# Predictions of a model fitted to DFT for materials that may not exist (not first-principles results)

* Cd10Te5Se2S3 (space group Cmcm), (010) surface: ML-r²SCAN+rVV10 ionization energy 5.67 eV
* crystalline LaVC2/a-SiO2: ML-DFT (r2SCAN) (remark: a learned potential made the glass) unrelaxed W_ad 2.01 J/m^2
* Bi5GaGeTi5O21 (space group P1): ML-B3LYP E_form -2.30 eV atom⁻¹
* body-centered cubic Ta (100)/tetragonal CuGaSe2 (110) Schottky contact: ML-r²SCAN+rVV10 with HSE06 band edges (remark: this method failed a lab check) electron barrier height 0.47 eV
* Mg7In3 (space group C2/m), paired In-on-Mg and Mg-on-In antisites, charge: 0: ML-DFT (r2SCAN) swap energy ΔE_swap for two nearby atoms 0.21 eV
* Ni7Ga2O10 (space group Cm), (110) slab: ML-r²SCAN+rVV10 surface energy σ 1.81 J/m^2
* Ga (space group R-3m), dilute Ba impurity: ML-r²SCAN+rVV10 solution energy referenced to the solute's elemental chemical potential 1.31 eV
* Sc3Ag2In4 (space group C2/m): ML-DFT (r2SCAN) E_form -0.39 eV atom⁻¹
* Ni3Pt (space group Imm2), neutral platinum vacancy, in the platinum-rich limit: ML-DFT (r2SCAN) defect formation energy 1.87 eV
* Ti2FeRu3Co2B2 (space group P2/m): ML-DFT (r2SCAN) predicted bandgap energy 0.00 eV
* Ce3Al12SiC12 (space group P-1), (011) slab: ML-DFT (r2SCAN) surface energy σ 1.61 J/m^2
* Ra8LiV5O21 (space group I41/acd), oxygen vacancy: ML-DD-RSH-CAM (remark: further charges may be stable) transition level ε(0/-1) measured from the VBM 5.56 eV